At the ML-r²SCAN+rVV10 level, trigonal YCsP2Se6(2-1-12) surface (space group P312) (from the bulk band edges) shows a VBM depth below vacuum of 5.8 eV. According to ML-DFT-HSE06, triclinic BiBeMg3SbO8(1-31) surface (space group P1) (from the bulk band edges) has a VBM depth below vacuum of 7.0 eV.